Estimated by a model fitted to DFT

ML-predicted HSE06 hybrid DFT run on baddeleyite-type HfO2, Cr_i-Ti_Hf associate finished: binding energy (positive if they attract) (Ti_Hf(0) + Cr_i(+3) → Ti_Hf–Cr_i(+3)) = 0.45 eV